Surrogate-model predictions

Crystal	Symmetry	Case	Method	Remark	Result
baddeleyite (zirconium(IV) oxide)	-	Sn–Ti defect pair (SnZr–TiZr)	estimated HSE06	shallow levels aren't counted	donor ionization energy (+/0) 4.76 eV
sapphire (aluminum(III) oxide)	-	Ga–W defect pair (GaAl–WAl)	surrogate HSE06	-	association energy (energy released on pairing) for (Ga_{Al}-W_{Al})^{×} from Ga_{Al}^{×} + W_{Al}^{×} -0.01 eV
ZB indium monophosphide	-	Nb–S defect pair (NbIn–SP)	surrogate HSE06	-	association energy (energy released on pairing) for neutral pair from neutral constituents 0.35 eV
zincblende SiGe	-	In–Sn defect pair (InGe–SnGe), ordered arrangement of the alloy atoms	estimated HSE06	-	association energy (energy released on pairing) for (In_{Ge}-Sn_{Ge})′ from In_{Ge}′ + Sn_{Ge}^{×} -0.02 eV
monoclinic gallium sesquioxide	-	S–Co defect pair (S_{O}–Co_{i})	surrogate HSE06	-	association energy (energy released on pairing) for neutral pair from neutral constituents -0.05 eV
rutile tin(IV) oxide	-	Cd–Na defect pair (Cd_{Sn}–Na_{i})	ML-predicted HSE06	shallow levels aren't counted	(+/0) charge transition level above the VBM 0.49 eV
monoclinic hafnium(IV) oxide	P2_1/c	B–Sn defect pair (BHf–SnHf)	ML-estimated HSE06	-	association energy (energy released on pairing) for EF at midgap 0.27 eV
diamond cubic elemental silicon	-	Au–Mg defect pair (AuSi–MgSi)	surrogate HSE06	shallow levels aren't counted	(0/-) charge transition level below the CBM 0.65 eV